| Formula | Theory | Remark | Result |
|---|---|---|---|
| interface of GaAs0.75Sb0.25 with ZnS0.5Te0.5, pseudomorphic on GaAs(001) | ML-HSE06 + SOC | this method failed a lab check | conduction band offset ΔEc (positive if lower in GaAs0.75Sb0.25) 0.43 eV |
| interface of GaAs0.3125Sb0.6875 with In0.375Al0.625As0.125Sb0.875, pseudomorphic on InP(001) | ML-HSE06 + SOC | this method failed a lab check | conduction band offset ΔEc (positive if lower in GaAs0.3125Sb0.6875) 0.29 eV |